Note: every value here is a machine-learned estimate of the named method's result; none was calculated or measured. Some random noise has been added.

ML-predicted DFT-HSE06 predicts the binding energy (neutral pair from neutral constituents, energy cost of separating the pair) for the O-H pair (O<sub>Ge</sub>–H<sub>i</sub>) in diamond-cubic germanium (Fd-3m) to be 2.0 eV.
The entry for one niobium atom in an interstitial position trapped by the vacancy-centred Be3V cluster in α-germanium records the ML-predicted DFT-HSE06 interstitial trapping energy (energy before capture minus energy after, neutral charge states throughout) as 1.77 eV.
At the ML-predicted DFT-HSE06 level, the binding energy of the complex for neutral pair from neutral constituents (energy cost of separating the pair) for the hydrogen–molybdenum complex (H_Si–Mo_Si) in silicon-I is 2.36 eV.
The ML-predicted DFT-HSE06 data give the E_b (neutral pair from neutral constituents, isolated defects minus complex) for Ni on Si's site next to interstitial Au in diamond cubic Si (Fd-3m) as 2.6 eV.
When a single BiS2V defect in diamond cubic silicon is treated with ML-predicted DFT-HSE06, the full dissociation energy (cost of separating the cluster into a vacancy and individual dopants, all neutral) is about 7.5 eV.
The ML-predicted DFT-HSE06 data give the complex binding energy for neutral pair from neutral constituents (energy cost of separating the pair) for a pair made of magnesium substituting for germanium and scandium substituting for germanium in zinc blende SiGe (ordered arrangement of the alloy atoms) as 0.93 eV.
The ML-predicted DFT-HSE06 functional places the binding energy of the complex for neutral pair from neutral constituents (positive = bound) for interstitial cobalt paired with a niobium atom occupying a silicon lattice site in zinc-blende SiGe (compositionally ordered alloy) at 1.3 eV.
As for the Sn–Mg complex (Sn$_\text{Si}$–Mg$_\text{Si}$) in zincblende Si$_{0.5}$Ge$_{0.5}$ (alloy in an ordered configuration), the pair binding energy for neutral defects (> 0 is attractive) with ML-predicted DFT-HSE06 comes out at -0.2 eV.
Checked the ML-predicted DFT-HSE06 total neutral-cluster binding energy for the GeTeV complex in silicon and got 3.7 eV.
Using ML-predicted DFT-HSE06, we find that the complex binding energy (energy released on pairing) for neutral defects for a Fe–Hf defect pair (Fe_i–Hf_Ge) in diamond-cubic Ge (Fd-3m, cubic) is about 1.3 eV.
The value we adopt for the ML-predicted DFT-HSE06 sequential binding energy (energy with which the preformed neutral cluster holds one further neutral interstitial) of interstitial tantalum bound to the dopant-decorated vacancy C3V in Ge is 6.1 eV.
This section concerns a dopant-vacancy complex of composition P4V in Ge (germanium) with titanium at an interstitial site attached, whose trap binding energy (last interstitial only, all species neutral, positive if trapped) in ML-predicted DFT-HSE06 is about 3.0 eV.
The ML-predicted DFT-HSE06 result for the cumulative binding energy of the Ge3V complex in diamond cubic Si (Fd-3m) (remark: all defects neutral) is about 1.3 eV.
With exchange and correlation described by ML-predicted DFT-HSE06, the interstitial trapping energy for a single oxygen interstitial added to a monovacancy with two Be substituted in its first shell in diamond cubic Si (remark: all defects neutral) is about 2.8 eV.
The entry for ruthenium at an interstitial site trapped by the vacancy-dopant cluster S4V in diamond cubic silicon records the ML-predicted DFT-HSE06 attachment energy (one extra neutral interstitial joining a neutral cluster, positive if bound) as 0.89 eV.
In ML-predicted DFT-HSE06, the pair binding energy for neutral defects (> 0 is attractive) associated with Ag on Ge's site next to interstitial Zn in diamond-cubic Ge (Fd-3m) is 2.0 eV.
The ML-predicted DFT-HSE06 prediction for the neutral-interstitial binding energy of the scandium interstitial added to a single Be3V defect in silicon-I is 2.92 eV.
The predicted pair binding energy (isolated defects minus complex) for neutral pair from neutral constituents for a substitutional iron atom paired with a substitutional tin atom (FeSi–SnSi) in Si (silicon), using ML-predicted DFT-HSE06, is -0.12 eV.
